Crystal; Symmetry; Theory; Elastic stiffness C12 [GPa]
BaRuInGa2; P4/mmm, #123; ML-DFT-r2SCAN; 15